a Ba<sub>0.5</sub>Pb<sub>0.5</sub>TiO<sub>3</sub>/potassium niobate heterostructure, strained to BaTiO<sub>3</sub> (001) was studied in an ML model of a dielectric-dependent hybrid + spin-orbit coupling (remark: this method failed a lab check), where its conduction band offset of KNbO<sub>3</sub> with respect to Ba<sub>0.5</sub>Pb<sub>0.5</sub>TiO<sub>3</sub> equals -0.42 eV. Within ML-r2SCAN meta-GGA, Al2Ga2N (R-3m) is found to have an average linear thermal expansion coefficient at room temperature of 12.8 ppm/K. Ba2 Si1 Zn1(100) surface (P2<sub>1</sub>/m, no. 11) was studied in ML-r2SCAN meta-GGA, where its WF equals 2.09 eV. amorphous Si45Ge25B20P10 oxide was studied in ML-r2SCAN meta-GGA (remark: a learned potential made the glass), where its ε(0) equals 4.33. Within ML-r2SCAN with HSE06's shift, Fe-Ca metallic glass (24 at.% Ca, balance Fe) (remark: a learned potential made the glass; this method failed a lab check) is found to have a predicted Tauc gap energy E<sub>T</sub> of 2.72 eV. Within ML-r2SCAN+U, CaVSiO5 (P1) is found to have a m<sub>e</sub>* of 3.2 m0. Within an ML model of a dielectric-dependent hybrid + spin-orbit coupling, β-Ga2O3/β-Al0.5In0.5GaO3 on β-Al0.25In0.25Ga1.5O3(−201) (remark: this method failed a lab check) is found to have a conduction band offset of β-Al<sub>0.5</sub>In<sub>0.5</sub>GaO<sub>3</sub> with respect to β-Ga<sub>2</sub>O<sub>3</sub> of 0.20 eV. Cu<sub>3</sub>Au (111)/titanium monosilicide (001) (FeB structure) was studied in ML-r2SCAN+rVV10 (remark: this method failed a lab check), where its W<sub>sep</sub> equals 2.83 J m-2. Within ML-r2SCAN meta-GGA, NaSr7Ru2O12 (R32) is found to have a formation energy of -2.47 eV per atom. Ti and La on each other's sites in LaTi2Ru (Cm) (charge: 0) was studied in ML-r2SCAN meta-GGA, where its ΔE for site exchange of a nearby atom pair equals 1.28 eV. Within ML-r2SCAN+rVV10, P-4m2 AlInP2(100) [zincblende (110)] on Fm-3m PbS(111) (remark: this method failed a lab check) is found to have a W<sub>sep</sub> of 0.48 J m-2. Within ML-r2SCAN+U and HSE06, NaMn(SO<sub>4</sub>)F·2H<sub>2</sub>O (P2<sub>1</sub>/m, no. 11) is found to have a low-frequency dielectric constant of 7.2. Within ML-r2SCAN+rVV10, Rb2 Se3 Si1 (P-1, no. 2) is found to have a lattice contribution to the thermal conductivity at room temperature (directional average, single isotope per element, r2SCAN + BTE) of 0.52 W/(m·K). Within ML-r2SCAN meta-GGA, the neutral O vacancy (VO) in O6 Ti2 Zr1 (C2/m, no. 12) (O-rich) is found to have a defect formation enthalpy ΔH<sub>f</sub> of 5.58 eV. Within ML-r2SCAN meta-GGA, the (11-1) surface of FeGe<sub>2</sub> (iron digermanide) (C2/m, no. 12) is found to have a WF of 4.54 eV. a-Si<sub>0.871</sub>N<sub>0.129</sub>:H (38 at.% H, mass density 2.865 g cm⁻³) was studied in ML-r2SCAN+rVV10 (remark: a learned potential made the glass), where its formation energy equals 0.15 eV per atom. Within ML-DFT (PBEsol), Cs1 Ge2 K1 Pd1(010) surface (P-1, no. 2) is found to have a WF of 1.55 eV. MgSe/InAs0.6875P0.3125 on GaSb(001) was studied in ML-HSE06 + spin-orbit coupling (remark: this method failed a lab check), where its conduction band offset of InAs<sub>0.6875</sub>P<sub>0.3125</sub> with respect to MgSe equals -1.20 eV. Within ML-r2SCAN with HSE06 band edges, the aluminum nitride (000-1)/LaIr<sub>2</sub> interface (remark: this method failed a lab check) is found to have an n-type barrier height of 2.79 eV. an In<sub>0.3125</sub>Al<sub>0.6875</sub>P/GaAs<sub>0.8125</sub>Sb<sub>0.1875</sub> heterostructure, strained to GaP (001) was studied in ML-HSE06 + spin-orbit coupling (remark: this method failed a lab check), where its valence band offset of In<sub>0.3125</sub>Al<sub>0.6875</sub>P with respect to GaAs<sub>0.8125</sub>Sb<sub>0.1875</sub> equals -1.27 eV. The neutral S vacancy (VS) in O3 S2 (Pnma, no. 62) (S-rich) was studied in ML-r2SCAN+U, where its defect formation enthalpy ΔH<sub>f</sub> equals 0.93 eV. C14H15NO2S (P-1) was studied in ML-r2SCAN+rVV10, where its m<sub>e</sub>* equals 6.7 m0. The O vacancy (VO) in Ca<sub>2</sub>Ta<sub>2</sub>O<sub>7</sub> (calcium pyrotantalate) (Cmcm, no. 63) (in the growth that favours it most) was studied in ML-r2SCAN with HSE06 band edges (remark: further charges may be stable), where its defect formation enthalpy with the Fermi energy at midgap equals -1.37 eV. amorphous Ti67Hf24Lu9 oxide was studied in ML-r2SCAN+rVV10 (remark: a learned potential made the glass), where its mass density ρ<sub>m</sub> equals 5.89 g/cc. the tin monosulfide monolayer/palladium (100) interface was studied in ML-r2SCAN+rVV10 with HSE06 band edges (remark: this method failed a lab check), where its n-type barrier height equals 0.84 eV. CaHfSePt2 (R3m) was studied in ML-r2SCAN meta-GGA, where its plasma frequency ω<sub>p</sub> equals 2.12 eV. Within ML-r2SCAN meta-GGA, B4 Be1 Cr3 Rh2 (P4/m, no. 83) is found to have a formation energy of -0.34 eV per atom. Sb1 Sc1 Zr2(111) surface (Cmcm, no. 63) was studied in ML-r2SCAN+rVV10, where its surface formation energy equals 1.58 J m-2. cobalt aluminide (110)/lithium phosphate (010) (lithiophosphate structure) was studied in ML-r2SCAN+rVV10 (remark: this method failed a lab check), where its W<sub>sep</sub> equals 0.54 J m-2. Within ML-r2SCAN with HSE06's shift, amorphous Sb40Bi33Se27 (remark: a learned potential made the glass; this method failed a lab check) is found to have a predicted Tauc gap energy E<sub>T</sub> of 0.52 eV. Within ML-r2SCAN+rVV10, trigonal barium zincate (01-12)/cubic aluminum arsenide (110) (remark: this method failed a lab check) is found to have a W<sub>sep</sub> of 1.81 J m-2. The (11-1) surface of Sc2Te2S (C2/m) was studied in ML-r2SCAN+rVV10, where its surface formation energy equals 0.47 J m-2.